Surrogate-model predictions for materials that may not exist:

According to ML-r2SCAN, tetragonal OsPrReSi2 [#119] has a plasma energy of 3.8 eV. According to ML-r2SCAN, orthorhombic PtRb5Y6 [#65] has a plasma energy of 1.6 eV. According to ML-r2SCAN, Zn3PtAu [C2/m] has a plasma energy of 6.7 eV. According to ML-r2SCAN, monoclinic Cu7Nb [#13] has a plasma energy of 4.1 eV. According to ML-r2SCAN, cubic Mn4NbSc [#216] has a plasma energy of 2.2 eV. At the ML-r2SCAN level, tetragonal Au9Cd2HfW2 [#115] shows a plasma energy of 4.0 eV. At the ML-r2SCAN level, orthorhombic Ga3GeHf4 [#25] shows a plasma energy of 4.0 eV. At the ML-r2SCAN level, tetragonal CuSc4 [#87] shows a plasma energy of 2.3 eV. At the ML-r2SCAN level, BaMg3Sn9 [C2/m] shows a plasma energy of 4.6 eV. At the ML-r2SCAN level, monoclinic Ga3La3Ni2 [#12] shows a plasma energy of 2.9 eV. At the ML-r2SCAN level, tetragonal NbPdTiZn [#99] shows a plasma energy of 4.1 eV. According to ML-r2SCAN, Ca3Y3Ni4Rh8 [Fm-3m] has a plasma energy of 3.1 eV.